Estimated by a model fitted to DFT

{"compound": "tetragonal potassium tetrachloroplatinate (001)/cubic rubidium iodide (110)", "method": "ML-predicted r2SCAN+rVV10", "work of separation [J/m²]": 0.26}
{"compound": "P63/mmc Ti2AlN(0001) on Fm-3m PtIn2(110)", "method": "ML-predicted r2SCAN+rVV10", "work of separation [J/m²]": 3.47}
{"compound": "Fm-3m RbBr(110) on R-3m NaLuS2(0001)", "method": "ML-predicted r2SCAN+rVV10", "work of separation [J/m²]": 0.65}
{"compound": "fcc gold (110)/orthorhombic Y₃Ge₄ (001)", "method": "ML-predicted r2SCAN+rVV10", "work of separation [J/m²]": 2.67}